Calculated results with some random noise added

compound; symmetry; system; theory; remark; result
ordered Hf0.5Zr0.5O2; Pc, no. 7; H interstitial adjacent to a Si dopant on a Hf site (H_i–Si_Hf), ordered alloy; approximate DFT-HSE06; -; pair binding energy (Si_Hf⁰ + H_i⁻ ⇌ (Si_Hf–H_i)⁻, positive means attraction) 1.45 eV
GaN (gallium mononitride); -; H interstitial adjacent to a Fe dopant on a Ga site (H_i–Fe_Ga); approximate DFT-HSE06; -; ε(0/+) − Ev 1.66 eV
monoclinic hafnium(IV) oxide; P21/c, no. 14; H interstitial adjacent to a F interstitial (H_i–F_i); approximate DFT-HSE06; "F_i–H_i can rearrange into a lower defect; F_i can rearrange into a lower defect"; pair binding energy (F_i⁻ + H_i⁺ ⇌ (F_i–H_i)⁰, positive means attraction) 0.29 eV